ZnThAsP (space group I2_12_12_1, No. 24), at 300 K | ML-r2SCAN meta-GGA | isotopically pure lattice thermal conductivity: 3 W m-1 K-1
BeAl4ZnSe8 (space group Pca2_1, No. 29), aluminum antisite on the selenium site (Al_{Se}), in the growth that favours it most | ML-r²SCAN with HSE06 band edges (remark: further charges may be stable) | formation energy for E_F in the middle of the band gap: 3.4 eV
ScZrP2 (space group P4/nmm, No. 129) | ML-r²SCAN+rVV10 | ΔH_f: -1.6 eV/atom
amorphous (Al2O3)0.439(SiO2)0.302(SrO)0.259 | ML-HSE06 hybrid DFT (remark: a learned potential made the glass) | predicted band gap including tail states: 5.3 eV
CuC3N4H5S (space group P2_1/c, No. 14) | ML-DD-r²SCANH with spin-orbit coupling | predicted bandgap: 5.2 eV
Fe contact on GaP(110) | ML-r2SCAN meta-GGA | specific interfacial energy: 3.4 J m-2
LaZn3Ge (space group I4mm), (107) surface | ML-r2SCAN meta-GGA | meta-GGA (r2SCAN) adsorption energy for *H: -0.3 eV
Y2Co7Cu4Ni15 (space group P4, No. 75) | ML-r2SCAN meta-GGA | bulk modulus K: 175 GPa
RaSr7Ge2O6 (space group P-62m, No. 189), (10-10) surface plane | ML-RPBE | N adsorption energy (RPBE): 0.1 eV
Sr3Ca3Cr2N8 (space group Pmn2_1, No. 31), V_{N} migration, ion charge: -3, path: the easiest | ML-HSE06 on a learned potential's paths | migration barrier E_m: 1.2 eV
PtTl2 (space group I4/mcm), (100) surface | ML-r²SCAN+rVV10 | surface energy: 0.6 J m-2
Hf5Si3 on Si(001), with segregated Y | ML-r²SCAN with HSE06 band edges (remark: this method failed a lab check) | n-type barrier height: 0.2 eV
InAl7N8 (space group Cm), N on Al's site | ML-r²SCAN with HSE06 band edges (remark: further charges may be stable) | transition level ε(0/+) measured from the VBM: 2.0 eV
two-layer SnBi2Te4 slab | ML-r²SCAN+rVV10 (remark: this method failed a lab check) | interfacial work of separation: 0.31 J m-2
KBr(001) (rock salt structure)–Fe(110) interface | ML-r²SCAN+rVV10 with HSE06 band edges | n-type barrier height: 1.9 eV
NbNi6B6 (space group C2/m, No. 12) | ML-r2SCAN meta-GGA | ħω_p: 3.1 eV